Task: estimate the ML-DFT-r2SCAN result for the CaGe2–AlGaN2 (000-1) interface.
Answer: interface energy 1.3 J/m²

Q: What does ML-DFT-r2SCAN give for NbPt2 on c-BN(110)?
A: The interface energy is 4.0 J/m².

Q: What does ML-DFT-r2SCAN give for the ScCu–InGaP2 (110) interface?
A: The interface energy is -1.5 J/m².

Task: estimate the ML-DFT-r2SCAN result for HfGa3 on AlN(0001).
Answer: interface energy 1.8 J/m²

Task: estimate the ML-DFT-r2SCAN result for the Mg2Au–AlN (0001) interface.
Answer: interface energy 1.6 J/m²

Task: estimate the ML-DFT-r2SCAN result for the CuAl2–GaSb (001) interface.
Answer: interface energy 0.9 J/m²

Q: What does ML-DFT-r2SCAN give for Lu on CdZnTe2(110)?
A: The interface energy is -1.7 J/m².

Task: estimate the ML-DFT-r2SCAN result for the AuZn–InGaAs2 (110) interface.
Answer: interface energy 0.6 J/m²

Q: What does ML-DFT-r2SCAN give for the RhSn–GaN (0001) interface?
A: The interface energy is 1.7 J/m².

Q: What does ML-DFT-r2SCAN give for the Nb3Sb–GaN (10-10) interface?
A: The interface energy is 1.3 J/m².

Q: What does ML-DFT-r2SCAN give for the Ti3Pd5–F-terminated diamond (001) interface?
A: The interface energy is -2.2 J/m².

Task: estimate the ML-DFT-r2SCAN result for the Lu5Si3–AlN (10-10) interface.
Answer: interface energy 1.6 J/m²